Task: estimate the ML-r2SCAN+U shifted to the HSE06 gap result for CdO6Sc2V [P1].
Answer: onset of direct absorption at 1 per μm 3.0 eV

Q: What does ML-r2SCAN shifted to the HSE06 gap give for Au2Ca3Ge3O12 [Ia-3d]?
A: The onset of direct absorption at 1 per μm is 3.7 eV.

Task: estimate the ML-r2SCAN shifted to the HSE06 gap result for Te2(SeO4)3 [R-3c].
Answer: onset of direct absorption at 1 per μm 3.3 eV

Q: What does ML-r2SCAN shifted to the HSE06 gap give for Br8GeLi2Na4 [Pc]?
A: The onset of direct absorption at 1 per μm is 4.3 eV.

Task: estimate the ML-r2SCAN+rVV10 shifted to the HSE06 gap result for C15H13Br2NOS [P-1].
Answer: onset of direct absorption at 1 per μm 4.0 eV

Q: What does ML-r2SCAN shifted to the HSE06 gap give for Na(C2H5O2N)(NO3) [Cc]?
A: The onset of direct absorption at 1 per μm is 5.6 eV.

Task: estimate the ML-r2SCAN shifted to the HSE06 gap result for Y2TiGeO7 [Imma].
Answer: onset of direct absorption at 1 per μm 4.7 eV

Q: What does ML-r2SCAN shifted to the HSE06 gap + SOC give for CaHg2S2Se2Zn [I-42d]?
A: The onset of direct absorption at 1 per μm is 1.4 eV.

Task: estimate the ML-r2SCAN shifted to the HSE06 gap result for BeTiGeO5 [Pnma].
Answer: onset of direct absorption at 1 per μm 5.0 eV

Task: estimate the ML-r2SCAN+rVV10 shifted to the HSE06 gap result for FeFr2I6Yb [P1].
Answer: onset of direct absorption at 1 per μm 2.3 eV

Task: estimate the ML-r2SCAN+rVV10 shifted to the HSE06 gap result for C13H12BrBi3O4 [Cc].
Answer: onset of direct absorption at 1 per μm 3.9 eV

Q: What does ML-r2SCAN shifted to the HSE06 gap give for Ga5P3STe2 [Pmm2]?
A: The onset of direct absorption at 1 per μm is 2.2 eV.

Task: estimate the ML-r2SCAN shifted to the HSE06 gap result for N4Na2NbSb [P2/m].
Answer: onset of direct absorption at 1 per μm 2.4 eV

Task: estimate the ML-r2SCAN shifted to the HSE06 gap result for Cu2O7PrRa2Tl [Pnn2].
Answer: onset of direct absorption at 1 per μm 2.5 eV

Q: What does ML-r2SCAN shifted to the HSE06 gap give for O6PdTi2 [P42/mnm]?
A: The onset of direct absorption at 1 per μm is 2.6 eV.

Task: estimate the ML-r2SCAN shifted to the HSE06 gap result for CdH6K2Os [P-3m1].
Answer: onset of direct absorption at 1 per μm 3.8 eV